A fitted model's guesses for materials that may not exist (not calculations):

AgCa (space group Pm-3m), Ca_Ag + Ag_Ca antisite pair, charge: 0
functional: ML-DFT (r2SCAN)
antisite pair formation energy (nearby sites): 1.75 eV

P2S3 (space group P-1), P_S + S_P antisite pair, charge: 0
functional: ML-r2SCAN+rVV10
antisite pair formation energy (nearby sites): 2.48 eV

Al2Si2O7 (space group Fd-3m), Al and Si on each other's sites, charge: 0
functional: ML-DFT (r2SCAN)
antisite pair formation energy (nearby sites): 1.18 eV

GeSi26C27 (space group F-43m), Ge and Si on each other's sites, charge: 0
functional: ML-DFT (r2SCAN)
antisite pair formation energy (nearby sites): -0.10 eV

SrCeO3 (space group R-3), Ce and Sr on each other's sites, charge: 0
functional: ML-DFT (r2SCAN)
antisite pair formation energy (nearby sites): 1.34 eV

InGa2 (space group I4/mcm), In and Ga on each other's sites, charge: 0
functional: ML-DFT (r2SCAN)
antisite pair formation energy (nearby sites): 0.22 eV

Mn2GeO5 (space group Pnnm), Mn_Ge + Ge_Mn antisite pair, charge: 0
functional: ML-DFT (r2SCAN)
antisite pair formation energy (nearby sites): 1.76 eV

γ-Zn11Pt2, Pt_Zn + Zn_Pt antisite pair, charge: 0
functional: ML-DFT (r2SCAN)
antisite pair formation energy (nearby sites): 0.43 eV